Compound & Symmetry & Method & Result \\
\hline
FGe4La4Na5S16 & I-4, tetragonal & ML-r2SCAN meta-GGA & vibrational free energy (50 K) 35.0 meV/atom \\
O11Si2SrZn6 & I-42d, tetragonal & ML-r2SCAN meta-GGA & volume 12.1 Å³ per atom \\
NiSbF6 & I4mm & ML-r2SCAN meta-GGA & reflectance (450 nm) 5.0 % \\
Mn3Nb6O11 & P-3m1, trigonal & ML-r2SCAN meta-GGA & elastic constant (C44) 66.6 GPa \\